Estimated by a model fitted to DFT

Task: estimate the ML-HSE06 result for the complex formed by interstitial vanadium and Hf-site B in baddeleyite-type hafnium dioxide (remark: shallow levels aren't counted).
Answer: (+3/+2) triple donor level above the valence band 0.18 eV

Q: What does ML-predicted HSE06 give for a complex of Sc at an Al site and interstitial Cr in θ-Al2O3 (remark: shallow levels aren't counted)?
A: The transition level above valence band (+3/+2) is 0.94 eV.